Estimated by a model fitted to DFT

Crystal	Symmetry	Case	Method	Result
diamond cubic Si	Fd-3m	single Si interstitial adjacent to the H_i defect	surrogate HSE06	binding energy in the neutral charge state 2.33 eV
monoclinic HfO2	-	B on Hf's site next to interstitial Cr	ML-HSE06	binding energy, neutral complex from neutral partners 4.62 eV
Hf0.5Zr0.5O2 in hafnia's polar orthorhombic form, with Hf and Zr in alternate (001) planes	-	nearest-neighbour pair of Y substituting for Hf and a single B atom replacing Hf	estimated HSE06	energy released by the reaction B_Hf(-1) + Y_Hf(-1) → B_Hf–Y_Hf(-2) 0.2 eV
monoclinic ZrO2	-	1NN complex of the N interstitial with substitutional F on the O site	ML-HSE06	stabilization energy of the pair in F_O(+1) + N_i(+1) → F_O–N_i(+2) -0.05 eV
rutile GeO2	-	N_i defect in the first coordination shell of the Mn interstitial	estimated HSE06	E_B (neutral) 2.49 eV
β-Si3N4	-	Ti replacing a Si atom beside Sn substituting for Si	estimated HSE06	binding energy (Fermi level at mid-gap) -0.02 eV
germanium	-	single Mn interstitial in the first coordination shell of In occupying one Ge site	estimated HSE06	stabilization energy of the pair in In_Ge(-1) + Mn_i(+1) → In_Ge–Mn_i(0) 0.55 eV
rutile (TiO2)	-	Ta atom occupying a Ti site beside a Sr atom occupying a Ti site	surrogate HSE06	binding energy when E_F lies at the host's own trapped hole's level 0.07 eV
cubic BN	-	nearest-neighbor pair of a H_i interstitial and potassium replacing a boron atom	ML-predicted HSE06	binding energy (positive if they attract) (Fermi level at the valence band's top) 1.21 eV
zinc-blende SiGe	F-43m	one Sb atom in place of a host Si atom with Nb substituting for Si as its nearest neighbour, an ordered alloy	ML-estimated HSE06	binding energy when E_F lies at the valence band's top -0.21 eV
2H-MoS2	-	Ta_Mo-Ti_Mo complex	ML-HSE06	equilibrium binding energy at mid-gap -0.59 eV
β-Ga2O3	-	nearest-neighbor pair of an In atom occupying a Ga site and a Ga atom occupying an O site	ML-HSE06	binding energy for Ga_O(0) + In_Ga(0) → Ga_O–In_Ga(0) 0.21 eV
In0.5Ga0.5As, with In and Ga in alternate (001) planes (the real alloy is mostly random)	-	nearest-neighbour pair of Si substituting for Ga and the Ge-on-Ga substitution	ML-estimated HSE06	neutral-state association energy -0.28 eV
tetragonal SrTiO3	-	Ga_Sr-Sb_Ti pair	ML-estimated HSE06	binding energy (Fermi level at the conduction band's bottom) 0.09 eV
zinc-blende ZnS	-	C substituting for S paired with In on the Zn site	ML-estimated HSE06	energy released by the reaction C_S(0) + In_Zn(+1) → C_S–In_Zn(+1) 0.38 eV
wurtzite GaN	P63mc	Sb substituting for Ga next to the Fe-on-Ga substitution	ML-predicted HSE06	neutral-state association energy 1.45 eV
InGaZnO4	P2/m	As at a Ga site paired with Ga substituting for Zn, an ordered alloy	ML-predicted HSE06	binding energy when E_F lies at mid-gap -0.69 eV
alpha-quartz SiO2	P3221	first-neighbour pair formed by K at an interstitial site and the Li interstitial	ML-HSE06	binding energy evaluated at mid-gap -1.02 eV
zinc-blende ZnSe	F-43m	Cd_Zn-Cl_Se pair	ML-predicted HSE06	neutral complex dissociation energy 0.19 eV
bixbyite In2O3	Ia-3	Sn on In's site next to Ta on In's site	ML-predicted HSE06	binding energy (positive if they attract) (between neutral defects) -0.63 eV
zinc-blende GaP	F-43m	As-on-P substitution paired with an empty P lattice site at nearest-neighbour distance	surrogate HSE06	pair binding energy for a Fermi level at mid-gap 0.21 eV
α-Al2O3	R-3c	Hf on Al's site next to Ta on Al's site	surrogate HSE06	binding energy at E_F = the valence band's top -0.76 eV
zircon-type HfSiO4	-	Al_Hf-C_Hf complex	ML-predicted HSE06	fixed-charge binding energy for Al_Hf(-1) + C_Hf(-2) → Al_Hf–C_Hf(-3) -0.06 eV
cuprite Cu2O	-	nearest-neighbor pair of a missing O atom and Ca substituting for Cu	estimated HSE06	binding energy when E_F lies at the conduction band's bottom 0.36 eV